Estimated by a model fitted to DFT

Crystal, Method, Remark, Interfacial work of separation [J/m2]
NbAs(101) on top of Co2Si(100), ML-estimated r²SCAN+rVV10, -, 4
CaTi2O4(001) on top of V2C(110), ML-estimated r²SCAN+rVV10, -, 2.8
Zn(0001) on top of Cu2ZnGeSe4(101), ML-estimated r²SCAN+rVV10, this method failed a lab check: work of separation, 1
SrCO3(001) on top of K3As(10-10), ML-estimated r²SCAN+rVV10, -, 0.5
NiTe2(0001) on top of TiTe2(0001), ML-estimated r²SCAN+rVV10, -, 0.4
Fm-3m Co2MnSi(111) on Fm-3m Rh(110), ML-estimated r²SCAN+rVV10, -, 4.9
MoSi2(001) on top of CaTi2O4(010), ML-estimated r²SCAN+rVV10, -, 2.7
CuAu(101) on MoSi2(110) (molybdenum disilicide structure), ML-estimated r²SCAN+rVV10, "this method has passed no lab check, and failed one on pairs that react", 2.9
Pmmn Cu3Ge(001) on Fm-3m Cu(111), ML-estimated r²SCAN+rVV10, -, 2.7
PbTe(100) on top of BiOF(001), ML-estimated r²SCAN+rVV10, -, 0.4
Ta2GaC(0001) on top of Cu2ZnSnS4(100), ML-estimated r²SCAN+rVV10, this method failed a lab check: work of separation, 3.1
Fm-3m Co(111) on P4/mmm Sr2Nb5O9(001), ML-estimated r²SCAN+rVV10, -, 1.9